Estimates, from a fitted model

# ML-estimated band gap [electron volts]
Ca₂Nd₂Ge₄O₁₃ 4.91
Cu₀.₉₄SiH₂Pb₀.₀₆O₄ 3.68
Gd(AlO₂)₃ 6.83
Gd₂ZnS₄ 2.88
SiSnTe₃ 0.73
KS₂ 2.37
SiC0.94N0.06 2.69
Cd₀.₉₁Cu₀.₀₉O 2.25
Rb₂La₂Sb₂S₉ 2.30
Mg0.2LaSc0.8AuP2 0.46
Cu₀.₄₈Tl₁.₅₂MnGeS₄ 1.90
AsCuIrS₄ 1.03
CaSiAg6S6 1.96
Rb7Mn2F15 3.10
La₂FeMo₄Pb₃O₁₅ 1.09
Cs₀.₉K₂.₁Cl₈ 3.27
NiScO(PO₄) 4.56
Zn₀.₉₇Ba₀.₀₃Se 2.67
Ga₀.₇Mn₀.₃N 2.25
LaN₀.₂O₁.₈ 3.28
Bi₁.₉₆As₀.₀₄O₃ 2.97
Pbca RbPSe2 2.02
GdH₀.₈₄F₂.₁₆ 5.83
tetragonal Rb₂AlH₄Br₀.₈Cl₀.₂O₄ (P4/nmm) 5.85